C₂₂B₁₄O [P-1]
functional: ML-r2SCAN+rVV10
predicted bandgap: 0.39 eV

Sc3TaNb2Sb2 [C2/m]
functional: ML-DFT-r2SCAN
predicted bandgap: 0.00 eV